GdPt4Mn [F-43m] by ML-DFT-r2SCAN -> wavelength (dip in reflectance) 703 nm
Y2Mg31Zr [Pm-3m] by ML-DFT-r2SCAN -> wavelength (dip in reflectance) 515 nm
Ba8Sr4Zn3Pt15 [P3, No. 143] by ML-DFT-r2SCAN -> wavelength (dip in reflectance) 487 nm
NdRh3Si [Pm-3m, No. 221] by ML-DFT-r2SCAN -> wavelength (dip in reflectance) 606 nm
Ge2YMg9 [R-3m, No. 166] by ML-DFT-r2SCAN -> wavelength (dip in reflectance) 596 nm
BaLaRu2Zr2 [P4mm, No. 99] by ML-DFT-r2SCAN -> wavelength (dip in reflectance) 539 nm
BaPdCuP2 [I-4m2] by ML-DFT-r2SCAN -> wavelength (dip in reflectance) 540 nm
HfFe3 [Imma, No. 74] by ML-DFT-r2SCAN -> wavelength (dip in reflectance) 449 nm
Nb2WMo2 [Cmcm, No. 63] by ML-DFT-r2SCAN -> wavelength (dip in reflectance) 429 nm
YSc4Cu5 [P-1, No. 2] by ML-DFT-r2SCAN -> wavelength (dip in reflectance) 446 nm
Sr2AlGe2 [C2/m] by ML-DFT-r2SCAN -> wavelength (dip in reflectance) 640 nm
Sc2SiB6 [Pbam] by ML-DFT-r2SCAN -> wavelength (dip in reflectance) 506 nm
Sc5Co4Zn [P4/mmm, No. 123] by ML-DFT-r2SCAN -> wavelength (dip in reflectance) 576 nm
Nb3BiO3 [P6_3/m, No. 176] by ML-DFT-r2SCAN -> wavelength (dip in reflectance) 531 nm
In8Ni3Sn4Au9 [Pmn2_1, No. 31] by ML-DFT-r2SCAN -> wavelength (dip in reflectance) 509 nm
Ag3Rh [Pmmn, No. 59] by ML-DFT-r2SCAN -> wavelength (dip in reflectance) 506 nm
Zn3Au2Sn [Cmmm, No. 65] by ML-DFT-r2SCAN -> wavelength (dip in reflectance) 532 nm
La2Pr3ScTe6 [C2/m, No. 12] by ML-r2SCAN+rVV10 -> wavelength (dip in reflectance) 480 nm
La2V3Ge [Pmm2, No. 25] by ML-DFT-r2SCAN -> wavelength (dip in reflectance) 516 nm
CuSn12Zn3 [P4/mmm, No. 123] by ML-DFT-r2SCAN -> wavelength (dip in reflectance) 526 nm
YAl2Si [I4/mmm, No. 139] by ML-DFT-r2SCAN -> wavelength (dip in reflectance) 647 nm
Cu2AgSb [Fm-3m] by ML-DFT-r2SCAN -> wavelength (dip in reflectance) 577 nm
CaLa2ScNi2Se6 [C2/m, No. 12] by ML-r2SCAN+rVV10 -> wavelength (dip in reflectance) 535 nm
Sc5C4 [R-3m, No. 166] by ML-DFT-r2SCAN -> wavelength (dip in reflectance) 463 nm
CeAl12O15 [P4/mmm] by ML-DFT-r2SCAN -> wavelength (dip in reflectance) 507 nm
La2MgRu3 [Imm2] by ML-DFT-r2SCAN -> wavelength (dip in reflectance) 503 nm
Ni2In5 [P4/mbm, No. 127] by ML-DFT-r2SCAN -> wavelength (dip in reflectance) 486 nm
Y3Bi2Se [Immm, No. 71] by ML-r2SCAN+rVV10 -> wavelength (dip in reflectance) 594 nm
CuMo5N5 [Imm2, No. 44] by ML-DFT-r2SCAN -> wavelength (dip in reflectance) 514 nm
Mg3IrBi [Pmma] by ML-DFT-r2SCAN -> wavelength (dip in reflectance) 487 nm
MgMn7Sn3Ge5 [Pnma, No. 62] by ML-DFT-r2SCAN -> wavelength (dip in reflectance) 452 nm
Ti2CaSnN [P4/nmm, No. 129] by ML-DFT-r2SCAN -> wavelength (dip in reflectance) 525 nm